# Output of a DFT surrogate for known or invented materials (not calculations)

Li₃Nb₇P₂O₂₄ (P6₃/m)
functional: ML-PBEsol+U
static relative permittivity: 44.1

amorphous 58.7Al₂O₃–23.8ZrO₂–17.5GeO₂ (mol%)
functional: ML-r2SCAN with HSE06's shift
remark: a learned potential made the glass; this method failed a lab check
predicted band gap energy by the Tauc method: 5.45 eV

amorphous 83ZnO–17HfO₂ (mol%)
functional: ML-r2SCAN+rVV10
remark: a learned potential made the glass
formation energy per atom: -2.03 eV atom⁻¹

Re in Cu at 450 K
functional: ML-DFT-r2SCAN
Gibbs energy of GB segregation: -0.27 eV

C₁₀H₆N₈ (P2₁/c)
functional: ML-DFT-r2SCAN
ε∞: 3.12

interface between ErAu₂ and AlGaSb₂ (001)
functional: ML-r2SCAN with HSE06 band edges
remark: this method failed a lab check; 4f levels left out
n-type Schottky barrier height: 0.27 eV

Zn3Sb2Se8 (Cmce), at 300 K
functional: ML-DFT-r2SCAN
isotopically pure lattice thermal conductivity: 1.45 W/m·K

interface between VRh and AlGaAs₂ (110)
functional: ML-r2SCAN with HSE06 band edges
remark: this method failed a lab check
n-type Schottky barrier height: 0.85 eV

Zn16TiSi7O32 (I-4)
functional: ML-DFT-r2SCAN
modulus of rigidity (G): 44.3 GPa

Si0.4375Ge0.5Sn0.0625/Ga on Si0.5625Ge0.4375(110)
functional: ML-HSE06 + spin-orbit coupling
remark: this method failed a lab check
ΔEv (first layer relative to the second layer): 0.08 eV

ordered Cd₀.₅Zn₀.₅Te (P4̄m2), N replacing Te
functional: ML-r2SCAN+rVV10 with HSE06 band edges
remark: further charges may be stable
trap level Et − Ev (0/-): 0.04 eV

Sc₃MgB₃Si₂ (P6̄2m), B/Mg site exchange, charge: 0
functional: ML-DFT-r2SCAN
defect formation energy E_form of a closely spaced antisite pair: 3.47 eV

junction between β-Al₁.₂₅In₀.₅Ga₀.₂₅O₃ and β-Al₁.₅Ga₀.₅O₃, pseudomorphic on β-Ga₂O₃(2̄01)
functional: an ML model of a dielectric-dependent hybrid + spin-orbit coupling
remark: this method failed a lab check
ΔEv (first layer relative to the second layer): 0.48 eV

H₂₂C₁₈N₈O₉ (P1̄)
functional: ML-r2SCAN+rVV10
bulk modulus B: 17.1 GPa

MgSiAs₂ (magnesium silicon arsenide) (C222), (001) surface plane
functional: ML-DFT-r2SCAN
ionization potential (IP): 5.30 eV

a-Ge₄₇Sb₁₁Na₇Te₃₅
functional: ML-r2SCAN with HSE06's shift
remark: a learned potential made the glass; this method failed a lab check
predicted band gap energy by the Tauc method: 0.38 eV